Output of a DFT surrogate for real and hypothetical materials (not simulated directly):

According to ML-r²SCAN, the HoCo₂Zn₂ (101) surface (space group I4/mmm, No. 139) has a work function of 3.48 eV.
According to ML-HSE06, interstitial Cu in NaAu(ClO3)4 (space group P1) (remark: further charges may be stable) has a transition level above valence band (+1/0) of 2.62 eV.